Estimates, from a fitted model

Meanwhile, the ML-estimated low-frequency dielectric constant of K2W2H4C4O15 (P21/c) is 7.4.
MnPbO3 has an ML-estimated static dielectric constant of approximately 33.7.
% Ba5V2P2O15: ML-estimated zero-frequency dielectric constant = 10.2
We note that Ag4BrO6Y has an ML-estimated zero-frequency dielectric constant of 11.
MgH6C6N2O4; ML-estimated dielectric constant; 2.91